Surrogate-model predictions

surrogate HSE06 run on α-Al2O3 (R-3c), Be on Al's site next to C on O's site finished: binding energy (positive if they attract) (Fermi level at the valence band's top) = 2.14 eV